Surrogate-model predictions

* YbHg (100) [Pm$\bar{3}$m] deposited on nickel disilicide (110) [Fm$\bar{3}$m]: ML-predicted r2SCAN+rVV10 interfacial work of separation 2.7 J m-2
* silver iodide (110) [F$\bar{4}$3m] deposited on magnesium orthogermanate (110) [Fd$\bar{3}$m]: ML-predicted r2SCAN+rVV10 interfacial work of separation 0.6 J m-2
* tin (100) coating on carbon (110) (diamond structure): ML-predicted r2SCAN+rVV10 (remark: this method failed its lab check) interfacial work of separation 2.3 J m-2
* titanium diboride (0001) [P6/mmm] deposited on hafnium (10$\bar{1}$0) [P6$_{3}$/mmc]: ML-predicted r2SCAN+rVV10 interfacial work of separation 7.5 J m-2